# Approximate values from a learned model for real and hypothetical materials (not calculations)

At the ML-r2SCAN+rVV10 level, CsYGeCl6 (space group P312) shows a conduction-band effective mass of 2.8 m_0. According to ML-r2SCAN+rVV10, Ba12Au5Ag intermetallic (space group C2/m) has an estimated energy gap of 0.00 eV.